In place of calculations or measurements, all entries below give a machine-learned model's estimate of what the named method would yield. Some random noise has been added.

Note on H substituting for O adjacent to the B interstitial in cubic Y2O3 (Ia-3): binding energy (positive if they attract) (between neutral defects) with estimated HSE is 2.5 eV.
Next is the complex formed by Hf at a substitutional site and Sn at a substitutional site in carbon (Fd-3m, no. 227), where estimated HSE puts the pair binding energy (neutral pair from neutral constituents, energy cost of separating the pair) at about -0.45 eV.
Our estimated HSE estimate of the pair binding energy (energy cost of separating the pair) for neutral pair from neutral constituents for substitutional Ga on the Sn site next to Hf in an interstitial position (Ga_{Sn}–Hf_{i}) in α-tin monoxide (P4/nmm) is about 1.5 eV.
Estimated HSE predicts the E_bind for neutral defects (positive means attraction) for V_S-P_S in 2H-tungsten disulfide (P6₃/mmc) to be 0.35 eV.
Applied to the P_N-Scᵢ associate in hexagonal boron nitride, estimated HSE gives the Eb (neutral defects, energy released on pairing) as about 0.9 eV.
Our estimated HSE estimate of the binding energy (positive if they attract) (between neutral defects) for a carbon atom occupying a zirconium lattice site next to an arsenic atom occupying an oxygen lattice site (C_Zr–As_O) in baddeleyite (zirconium dioxide) is about 1.41 eV.
The entry for interstitial Li next to interstitial Zr in tetragonal SrTiO3 (I4/mcm) records the estimated HSE E_b (positive if bound) for neutral defects as 0.16 eV.
Estimated HSE predicts the E$_{b}$ (neutral pair from neutral constituents, > 0 is attractive) for substitutional carbon on the gallium site next to substitutional chlorine on the phosphorus site (CGa–ClP) in 3C-GaP to be about 1.1 eV.
The estimated HSE data give the Eb (positive means attraction) for neutral pair from neutral constituents for the (Cl(S)–Cuᵢ) defect complex in cubic ZnS as 0.14 eV.
For the As_Si-Pd_Hf associate in hafnon (HfSiO4), estimated HSE gives the binding energy (positive if they attract) (between neutral defects) as about 6.02 eV.
Result for a Ta interstitial defect adjacent to Pd substituting for In (Ta$_{\mathrm{i}}$–Pd$_{\mathrm{In}}$) in zinc-blende indium phosphide, estimated HSE level, binding energy (positive if they attract) (between neutral defects): 2.04 eV.
With the estimated HSE functional, the binding energy (positive if they attract) (between neutral defects) for a Br atom occupying a C lattice site adjacent to a S atom occupying a C lattice site in 4H-SiC works out to 0.0 eV.
